ML-DFT-r2SCAN predicts that the (110) surface of B2SbP (I-42d) (from the bulk band edges) has an E_vac − E_VBM of 5.00 eV.